Within ML-r2SCAN+rVV10, tetragonal Ta₃B₂ (100) grown on cubic ZrO₂ (111) (remark: this method failed a lab check) is found to have a work of separation of 2.27 J m-2.
Within ML-DFT-HSE06, rhombohedral GaSbF₆ (R3̄) is found to have a predicted VBM–CBM gap of 5.00 eV.
Within ML-r2SCAN+U and HSE06, triclinic CaZnNi(VO₄)₂ (P1̄) is found to have a low-frequency dielectric constant of 11.0.
Within ML-HSE06 on a learned potential's paths, Be vacancy migration in monoclinic Sr₂BeO₃ (C2/c) (ion charge: 2, path: the easiest) is found to have an activation barrier for hopping of 2.38 eV.